Estimated by a model fitted to DFT

## Fm-3m HoAs(100) on Pm-3m AuZn(100)
ML-r2SCAN+rVV10 results
work of separation (WoS): 1.68 J/m2

## Na(110) on NiSi2(111) (fluorite structure)
ML-r2SCAN+rVV10 results
remark: this method has passed no lab check, and failed one on pairs that react
interfacial cleavage energy: 1.46 J/m2

## orthorhombic Co$_2$Si (001)/hexagonal WS$_2$ (0001) interface
ML-r2SCAN+rVV10 results
remark: this method failed a lab check: work of separation
work of separation (WoS): 0.8 J/m2

## Pnma Co2Si(100) on Fm-3m Cs2PtCl6(100)
ML-r2SCAN+rVV10 results
remark: this method failed a lab check: work of separation
work of separation (WoS): 0.64 J/m2